According to ML-r²SCAN, a single Fe ↔ Cr site swap in Bi8 Cr4 Fe1 in #12 (charge: 0) has an antisite pair formation energy (nearby sites) of 0.32 eV.
At the ML-r²SCAN level, a neutral Mg-site vacancy in Mg1 P1 Pd5 in #123 (at the Mg-rich extreme) shows a formation energy of 3.67 eV.
According to ML-GGA-PBEsol, the (11-1) facet of Si1 Ta8 in #12 has a surface energy γ of 2.72 J/m².
At the ML-r²SCAN level, Ho2 In1 Pd2 in #127 shows an ωp of 3.97 eV.
At the ML-HSE06 level, an interstitial H atom in F1 La3 Mo4 O16 in #2 (remark: further charges may be stable) shows a (-1/0) level relative to the valence band maximum of 4.67 eV.
According to ML-HSE06, a W atom occupying a Ta lattice site in O5 Ta2 in #8 (remark: further charges may be stable) has a (0/+1) level relative to the valence band maximum of 3.56 eV.
According to ML-r²SCAN, Hg1 K1 O4 P1 in #113 (remark: without LO-TO splitting) has a maximum zone-center phonon frequency (no LO-TO splitting) of 1099 cm^-1.
According to ML-r2SCAN+rVV10, As1 Bi2 Nb1 S12 V2 in #10 has an ωp of 0.96 eV.
According to ML-RPBE, the (100) facet of B1 Mg1 Rh3 in #221 has an OH adsorption energy using the revised PBE functional of Hammer, Hansen and Nørskov of -0.39 eV.
According to ML-r²SCAN, the (120) surface of Ta31N48 in Amm2 has a surface energy γ of 1.69 J/m².
At the ML-r2SCAN+rVV10 level, Ag3 Hf1 Rb1 S4 in #215 shows an effective mass of electrons of 0.34 mₑ.
At the ML-r²SCAN level, Ba2YNbO6 in P21/c (remark: without LO-TO splitting) shows a maximum zone-center phonon frequency (no LO-TO splitting) of 800 cm^-1.
At the ML-r2SCAN+rVV10 level, the (10-1) surface of CaIBr in P21/m (from the bulk band edges) shows an ionization potential of 6.82 eV.
At the ML-r²SCAN level, Zn2ScSbO6 in R3 shows a high-frequency dielectric constant ε∞ of 4.23.
At the ML-r2SCAN and r2SCAN+rVV10 level, SrCa3SiS6 in Cmmm shows an ε(0) of 12.2.
According to ML-r2SCAN+rVV10, ordered CaTe0.5S0.5 in #166 has a mh* of 0.63 mₑ.
At the ML-r2SCAN+rVV10 level, Br4 Cs1 Pr1 in #125 shows a formation energy per atom of -2.15 eV per atom.
According to ML-r²SCAN, Mn1 S6 Ti1 Y2 in #14 (calculated at 300 K) has a lattice thermal conductivity κ_pure of isotopically pure material of 1.69 W m-1 K-1.
At the ML-DD-RSH-CAM level, a Mo atom occupying a Nb lattice site in Ga1 Nb1 O6 Sn1 in #82 (remark: further charges may be stable) shows a (-1/0) level relative to the valence band maximum of 4.07 eV.
According to ML-r²SCAN, ZnO(0001) covered by ErPt2 has an interfacial energy σ of -2.28 J/m².
At the ML-r²SCAN level, Ga2AsSb(001) covered by RhAs shows an interfacial energy σ of 0.60 J/m².
According to ML-G0W0 with spin-orbit coupling, As6 Cs2 Pa3 Rb1 in #43 has a predicted E_gap of 1.56 eV.
According to ML-r2SCAN+rVV10, amorphous 47.1La2O3–30.9SiO2–22.1TiO2 (mol%) (remark: a learned potential made the glass) has an elastic modulus of 82 GPa.
According to ML-r2SCAN with HSE06 band edges, CdZnTe2(001) covered by ScSn2 (remark: this method failed a lab check) has an n-type barrier height of 0.34 eV.
At the ML-r2SCAN+U level, the (001) facet of Bi3 Co1 O7 in #4 shows a surface energy γ of 0.60 J/m².
According to ML-r²SCAN, ordered Ca0.75Sr0.25O in #65 has an effective mass of electrons of 0.57 mₑ.
At the ML-HSE06 + spin-orbit coupling level, a Si1−xGex (x = 0.3125)/Si1−xGex (x = 0.78125) heterostructure on GaAs(110) (remark: this method failed a lab check) shows a conduction-band offset (Si0.21875Ge0.78125 minus Si0.6875Ge0.3125) of 0.26 eV.
At the ML-r2SCAN+rVV10 level, the (10-2) facet of C11H15NO5 in #2 (from the bulk band edges) shows an ionization potential of 5.65 eV.
At the ML-r²SCAN level, the (10-11) facet of Cu1 Sb2 Y1 in #194 shows an E_vac − EF of 4.33 eV.
According to ML-HSEsol, Cd16 S8 Se16 Sr1 Zn7 in #6 has a predicted E_gap of 1.85 eV.
According to ML-PBEsol + spin-orbit coupling, HfTa2TiCo4 in I4 has a ρ(300 K) of 42.9 μΩ cm.
At the ML-r²SCAN level, Ag1 K3 Si4 in #59 shows an effective mass of electrons of 0.55 mₑ.